ML-r2SCAN with HSE06's shift gives gallium-tellurium glass (27 at.% Ga and 73 at.% Te) (remark: a learned potential made the glass; this method failed a lab check) an estimated Tauc gap of 0.74 eV. ML-r2SCAN with HSE06 band edges gives LaPd5 on Si(001), with segregated Ti (remark: this method failed a lab check) an electron barrier of 0.52 eV. ML-r²SCAN predicts that B2 O6 Rb3 Tb1 (space group Pnnm, No. 58) has a static dielectric constant of 9.1. ML-r²SCAN gives Cs2 K1 O7 Rb1 Ta2 (space group C2/c, No. 15) an estimated band gap of 4.72 eV. an ML model of the study of adsorption in HSE06+D4 (starting from r2SCAN's structures) gives Co1 Ga2 Ir1 Ni6 Ru2 (010) (space group P1, No. 1) an adsorption energy of Cl by HSE06+D4 of -1.46 eV. ML-r²SCAN gives Cl3 La3 O6 W1 (space group P63/m, No. 176) a mean electron effective mass of 5.6 m_e. ML-r2SCAN+rVV10 predicts that Hf-Sn-Ga-In-O glass (cation ratio Hf:Sn:Ga:In = 40:37:17:6) (remark: a learned potential made the glass) has a Young's modulus of 134 GPa. ML-r²SCAN predicts that Cu1 Se3 Ti1 Tl1 (space group P3m1, No. 156) has a bulk modulus of 46.4 GPa.